Compound & Symmetry & System & Method & Remark & Result \\
\hline
KAlSnS$_{4}$ & I$\bar{4}$ & - & ML-r2SCAN & - & bulk modulus K 19 GPa \\
NH4ZnBP2O8 & P-1 & - & ML-r2SCAN & - & electron effective mass m* 0.6 m_e \\
cubic CdSe (110) contacted by RuB$_{2}$ (110) & - & - & ML-r2SCAN+rVV10 with HSE06 band edges & this method failed a lab check & Schottky barrier height for electrons -0.3 eV \\
Fd-3m PrPt2(100) on Fm-3m ZrO2(111) & - & - & ML-r2SCAN+rVV10 with HSE06 band edges & this method failed a lab check; 4f levels left out & Schottky barrier height for electrons 1.2 eV \\
ordered Mg$_{0.75}$Zn$_{0.25}$O & Pmmm & Al dopant on a Mg site ($\mathrm{Al_{Mg}}$) & ML-DD-RSH-CAM & further charges may be stable & (+1/0) donor level above the valence band 6.8 eV \\
antimony(V) chloride & C2/c & - & ML-HSE06 & - & predicted band gap 2.9 eV \\
LiVAs$_{2}$O$_{7}$ & P2$_{1}$ & - & ML-r2SCAN+U and HSE06 & - & clamped-ion dielectric permittivity ε(∞) 3.2 \\
V$_{6}$MnSb$_{2}$ & P$\bar{6}$2m & (11$\bar{2}$0)-oriented surface & ML-BEEF-vdW, on RPBE's structures & - & H adsorption energy (BEEF-vdW) -0.9 eV \\